Predictions of a model fitted to DFT for real and hypothetical materials (not first-principles results).

ML-r2SCAN+rVV10 run on melt-quenched amorphous Ga₁₇Ge₃₀Te₅₃ (at.%) (remark: a learned potential made the glass) finished: Young's modulus = 29.7 GPa